Neural-network predictions for materials that may not exist (not simulated directly).

- FeCr₁₁Si₂₄ (C222, No. 21): ML-r²SCAN (remark: without LO-TO splitting) highest zone-center phonon frequency 511 cm⁻¹
- CuV₁₀Ta₁₈LiO₃₇ (P-3m1, No. 164): ML-PBEsol+U (remark: without LO-TO splitting) highest zone-center phonon frequency 713 cm⁻¹
- SrCs₂I₄ (I4/mmm, No. 139): ML-r²SCAN (remark: without LO-TO splitting) highest zone-center phonon frequency 145 cm⁻¹
- ThSrBr₆ (Pmma, No. 51): ML-r2SCAN+rVV10 (remark: without LO-TO splitting) highest zone-center phonon frequency 182 cm⁻¹